Machine-learning estimates:

## (0 1 0) Ni<sub>5</sub>YZn<sub>7</sub> surface (space group #44)
ML-RPBE results
H adsorption energy (RPBE): -0.51 eV

## Ge (space group Fd-3m), interstitial H
an ML model of the study of a defect (r²SCAN, against HSE06's band edges) results
remark: further charges may be stable
E<sub>form</sub> (mid-gap Fermi level, growth conditions favoring the defect): 2.07 eV